# A fitted model's guesses for possibly hypothetical materials (not calculations)

Compound	Symmetry	Theory	Modulus of rigidity [GPa]
Na16 O12 Ti1 Zr1	R-3	ML-DFT (r2SCAN)	34.0